Estimates, from a fitted model

For each compound: ML-estimated band gap [electron volts]; ML-estimated isotropic shear modulus [GPa]; ML-estimated highest phonon frequency [cm^-1]
In4FeS7: 1.41 25 351
MgTeMo3Se6: 0.77 33 387
Li7P4N9: 4.84 90 1090
Y3WO6I3: 2.54 27 857
Pr2V2IO9: 3.19 35 897
Ho0.56Tm0.44O1.4H0.2: 5.00 73 946
K2S6P2Pd: 2.14 8 604
Ta2Tl4O11: 2.41 55 796
Dy(AlS2)3: 2.90 30 486
Ga3Ag3Sn2MoO12: 2.66 39 824
K0.03Rb0.97AuSe2O8: 2.50 15 905
Ba0.7Sr0.3I2 (Pnma): 4.88 9 123
CuAl0.8Ga0.2Te2: 1.79 24 323
Rb2AsCl5: 2.95 7.3 322
Sn0.6In0.4S: 1.16 20 283
K3Cr2As3O0.72S11.28: 1.53 11 549